Predictions of a model fitted to DFT for known or invented materials (not calculations)

Formula  Space group  Functional  Result
CaSn2In  P63/mmc  ML-r2SCAN, quasi-harmonic to first order  α_V/3 at 300 K (r2SCAN) 19 ppm/K
Ir2NiTi  No. 123  ML-r2SCAN, quasi-harmonic to first order  α_V/3 at 300 K (r2SCAN) 8 ppm/K
Hf2ZrSn2GeO12  C2/m  ML-DFT (r2SCAN)  average linear thermal expansion coefficient at 300 K 4 ppm/K
RaSrCe2O6  P-4  ML-r2SCAN, quasi-harmonic to first order  α_V/3 at 300 K (r2SCAN) 11 ppm/K
AsO5Te  No. 15  ML-DFT (r2SCAN)  average linear thermal expansion coefficient at 300 K 9 ppm/K
Al5Co5Cu5Ir2V3  No. 9  ML-r2SCAN, quasi-harmonic to first order  α_V/3 at 300 K (r2SCAN) 10 ppm/K
Ca2CuGa  No. 11  ML-DFT (r2SCAN)  average linear thermal expansion coefficient at 300 K 17 ppm/K
Sr3ScAlSi6Ir8  I-42m  ML-DFT (r2SCAN)  average linear thermal expansion coefficient at 300 K 8 ppm/K
CuGe2Sr2  No. 12  ML-r2SCAN, quasi-harmonic to first order  α_V/3 at 300 K (r2SCAN) 16 ppm/K
HgBeTe2  P3m1  ML-r2SCAN+rVV10  average linear thermal expansion coefficient at 300 K 8 ppm/K
HOs3Rh  No. 221  ML-r2SCAN, quasi-harmonic to first order  α_V/3 at 300 K (r2SCAN) 7 ppm/K
LaScAl4O9  P4mm  ML-DFT (r2SCAN)  average linear thermal expansion coefficient at 300 K 6 ppm/K
CrCuRh6  No. 123  ML-r2SCAN, quasi-harmonic to first order  α_V/3 at 300 K (r2SCAN) 10 ppm/K
CuVO3  R-3  ML-r2SCAN+rVV10, quasi-harmonic to first order  α_V/3 at 300 K (r2SCAN) 13 ppm/K
BeFePt2  No. 123  ML-r2SCAN, quasi-harmonic to first order  α_V/3 at 300 K (r2SCAN) 10 ppm/K
Y2FeAl3  P63/mmc  ML-r2SCAN, quasi-harmonic to first order  α_V/3 at 300 K (r2SCAN) 12 ppm/K